tetragonal Be2Pt5Ta3(100) slab [P4/mbm] | ML-RPBE | energy of nitrogen adsorption with the revised Perdew–Burke–Ernzerhof (RPBE) functional: -1.37 eV
trigonal Sc4TeSe3(11-20) slab [P321] | ML-RPBE | RPBE-calculated adsorption energy E_ads for CO: -1.48 eV
trigonal Bi3Pt5CrS9(12-32) slab [P-3] | an ML model of the study of adsorption in HSE06 (starting from r²SCAN's structures) | adsorption energy E_ads of HCOO calculated with the HSE06 hybrid functional: -1.25 eV
cubic HfCo2Ge(331) slab [Fm-3m] | ML-RPBE | energy of nitrogen adsorption with the revised Perdew–Burke–Ernzerhof (RPBE) functional: -1.46 eV
Ba2AuZn3 [Fmmm], (010) surface | ML-r2SCAN meta-GGA | CO adsorption energy using the regularized-restored SCAN (r²SCAN) functional: -0.98 eV
trigonal Th3Hf2Y(0001) slab [P-3m1] | an ML model of the study of adsorption in HSE06 (starting from r²SCAN's structures) | H adsorption energy (HSE06): -0.91 eV
TiVMo3 [Cmcm], (112) surface | an ML model of the study of adsorption in HSE06+D4 (starting from r²SCAN+rVV10's structures) | CO adsorption energy (HSE06+D4): -2.77 eV
orthorhombic Sb2MnB2(221) slab [Pnnm] | ML-RPBE | RPBE-calculated adsorption energy E_ads for OOH: 3.16 eV
orthorhombic NbYO3(121) slab [Pnma] | an ML model of the study of adsorption in HSE06 (starting from r²SCAN's structures) | adsorption energy E_ads of H2O calculated with the HSE06 hybrid functional: -1.23 eV
Zr2Si2O7 [C2/m], (110) surface | an ML model of the study of adsorption in HSE06 (starting from r²SCAN's structures) | adsorption energy E_ads of OH calculated with the HSE06 hybrid functional: -0.86 eV
Ho5N2Te2 [Cmce], (100) surface | ML-RPBE | energy of oxygen adsorption with the revised Perdew–Burke–Ernzerhof (RPBE) functional: -2.84 eV
tetragonal CuTa3ThLi2GeN6(112) slab [P4/nmm] | ML-RPBE | energy of hydrogen adsorption with the revised Perdew–Burke–Ernzerhof (RPBE) functional: -0.60 eV
Ti17Re6B19Te [P21/c], (100) surface | an ML model of the study of adsorption in HSE06 (starting from r²SCAN's structures) | adsorption energy E_ads of OH calculated with the HSE06 hybrid functional: -1.74 eV
orthorhombic IrCo5Cr2(100) slab [Amm2] | ML-r2SCAN meta-GGA | CO adsorption energy using the regularized-restored SCAN (r²SCAN) functional: -2.20 eV
monoclinic Mn4GeSe2(80-1) slab [C2/m] | an ML model of the study of adsorption in HSE06 (starting from r²SCAN's structures) | S adsorption energy (HSE06): -0.73 eV
Y3Tm3InC10N15 [Pm-3m], (100) surface | ML-RPBE | energy of oxygen adsorption with the revised Perdew–Burke–Ernzerhof (RPBE) functional: 0.70 eV